## amorphous Si49Hf42Ge9 oxide
ML-r2SCAN results
remark: a learned potential made the glass
static dielectric constant ε_0: 8.2

## amorphous phosphorus aluminum oxynitride (Al/(P+Al) = 0.15, N/(N+O) = 0.32)
ML-r2SCAN results
remark: a learned potential made the glass
static dielectric constant ε_0: 5.60

## a-Ge0.21As0.23Te0.37Se0.19
ML-r2SCAN results
remark: a learned potential made the glass
static dielectric constant ε_0: 17.1

## a-Si0.63Al0.26Mg0.11O1.76
ML-r2SCAN results
remark: a learned potential made the glass
static dielectric constant ε_0: 5.25

## a-Ca0.39Hf0.34W0.27O1.88
ML-r2SCAN results
remark: a learned potential made the glass
static dielectric constant ε_0: 14.0

## amorphous aluminum silicon titanium oxynitride (Si/(Al+Si+Ti) = 0.12, Ti/(Al+Si+Ti) = 0.12, N/(N+O) = 0.3)
ML-r2SCAN results
remark: a learned potential made the glass
static dielectric constant ε_0: 10.4

## amorphous Ge23Ga11Bi43Se23
ML-r2SCAN results
remark: a learned potential made the glass
static dielectric constant ε_0: 29.8

## a-Hf0.53Si0.34Y0.13O1.935
ML-r2SCAN results
remark: a learned potential made the glass
static dielectric constant ε_0: 12.6